Read every value below as a machine-learned estimate of what the stated method would give, not as a calculation or measurement. Some random noise has been added.

With ML-predicted HSE06, the E_b (neutral pair from neutral constituents, energy released on pairing) for the W_In–C_As complex in CuAu-I ordered In0.5Ga0.5As (ordered alloy) is 0.9 eV.
For a system consisting of the Zr2Si/Si (111) heterointerface hosting In on the Si sublattice (remark: an idealized interface), the ML-predicted r²SCAN interfacial dopant segregation energy is -1.31 eV.
We consider a Cl atom occupying an O lattice site paired with Zr at an interstitial site in cuprite (copper(I) oxide), for which the ML-predicted HSE06 binding energy (positive if they attract) (between neutral defects) is 0.8 eV.
Based on ML-predicted r²SCAN, the relaxed separation energy per unit area for the Pd (111)/TiN (110) junction incorporating O at 1/2 monolayer coverage (remark: not checked against measurements) is estimated at 0.7 J/m2.
Within ML-predicted HSE06, the association energy for neutral pair from neutral constituents (positive if bound) for the Si–S complex (Si_O–S_O) in wurtzite beryllia comes to about 0.2 eV.
For reference, the ML-predicted HSE06 binding energy for neutral defects (energy cost of separating the pair) for a P–Co defect pair ($\mathrm{P_{Si}}$–$\mathrm{Co_{Ge}}$) in zinc-blende Si$_{0.5}$Ge$_{0.5}$ (an ordered alloy) is 2.0 eV.
For a system consisting of Ta (110) deposited over Cl at 0.67 monolayer coverage on BaO-ended BaTiO3 (001) (remark: not checked against measurements), the ML-predicted r²SCAN film-substrate work of separation (including relaxation, with the impurity remaining on the surface where it is more stable) is 0.3 J/m2.
For reference, the ML-predicted HSE06 binding energy for the first-neighbour pair formed by an added Al atom on top of the layer and substitutional Mn on the Mo site in MoSe2 monolayer (remark: all defects neutral) is about 1.60 eV.
The entry for the dopant-decorated vacancy CBeV in diamond cubic Si (Fd-3m) records the ML-predicted HSE06 total binding energy (energy released on assembling the neutral cluster from isolated neutral defects) as 2.3 eV.
[ML-predicted HSE06] The Eb for neutral defects (> 0 is attractive) for a pair made of interstitial palladium and niobium substituting for aluminum in alpha-Al2O3 (#167) is 2.0 eV.
Modelling Ni in an interstitial position paired with a Fe dopant on a Zn site in zinc-blende ZnSe (No. 216) with ML-predicted HSE06, one finds that the pairing energy (positive if bound) for neutral defects is 1.7 eV.
For Mg on Hf's site next to Na on Hf's site in HfO2 (Pca21), the ML-predicted HSE06 binding energy Eb (neutral defects, positive if bound) is about 0.2 eV.
Based on ML-predicted HSE06, the binding energy (positive if they attract) (between neutral defects) for the platinum-nitrogen pair ($\mathrm{Pt_{Si}}$–$\mathrm{N_{i}}$) in diamond cubic Si is estimated at 1.2 eV.
If ML-predicted HSE06 is used for Ga on Si's site next to interstitial Zr in zinc-blende SiGe (F-43m, an ordered alloy), the resulting binding energy (positive if they attract) (between neutral defects) is about 2.2 eV.
